an ML model of a dielectric-dependent hybrid+SOC gives PbGeO3/LaAlO3 on SrGeO3(001) (remark: this method failed a lab check) a conduction band offset Ec(second layer) − Ec(first layer) of 3.73 eV.

an ML model of a dielectric-dependent hybrid+SOC predicts that a Sr₀.₅Pb₀.₅Hf₀.₅Sn₀.₅O₃/Ba₀.₅Sr₀.₅Sn₀.₂₅Ti₀.₇₅O₃ heterostructure, (001) orientation, at the in-plane lattice constant of NdScO₃ (remark: this method failed a lab check) has a conduction band offset Ec(second layer) − Ec(first layer) of -1.30 eV.